Machine-learning estimates for possibly hypothetical materials (not calculations).

Within ML-r²SCAN+rVV10 shifted to the HSE06 gap, C12H15N5O3 in #2 is found to have a constringence of 20.5. Within ML-r²SCAN+rVV10 shifted to the HSE06 gap, Zr(HPO4)F2 in C2/m is found to have a constringence of 54.9. P12H9ClN4Re in C2/c was studied in ML-r²SCAN+rVV10 shifted to the HSE06 gap, where its constringence equals 11.1. NaNpO3 in #62 was studied in ML-r²SCAN shifted to the HSE06 gap, where its constringence equals 12.2. Rb2CuHgF6 in #139 was studied in ML-r²SCAN shifted to the HSE06 gap, where its constringence equals 28.1. TlHgIrCl6 in P312 was studied in ML-r²SCAN+rVV10 shifted to the HSE06 gap, where its constringence equals 14.7. sodium electro-sodalite (Na4Al3Si3O12) was studied in ML-r²SCAN+U shifted to the HSE06 gap, where its constringence equals 22.7. Within ML-r²SCAN shifted to the HSE06 gap, CsInO2 in P63/mmc is found to have a constringence of 26.0.